Values estimated by a neural network for real and hypothetical materials (not first-principles results).

We ran ML-r2SCAN+rVV10 on ML GeS on a HfSiS electrode and found that its unrelaxed work of separation is 0.32 J/m².